Estimates from a network trained on simulations for known or invented materials:

compound, theory, remark, result
GaN(000-1)–ScAg interface, ML-r2SCAN, -, γ_int -0.33 J m⁻²
NaI(100) on a RbHoO2(0001) substrate, ML-r2SCAN+rVV10 with HSE06 band edges, 4f levels left out, valence band offset ΔEv (positive if lower in RbHoO2) -3.60 eV